Surrogate-model predictions (not first-principles results):

ML-r²SCAN run on orthorhombic Na2CuO2 (space group Immm, orthorhombic) finished: hole mass (along c) = 9 m_e
ML-r²SCAN+rVV10 run on rhombohedral TaCu3Bi8 (space group R-3, rhombohedral) finished: reflectance (550 nm) = 66 %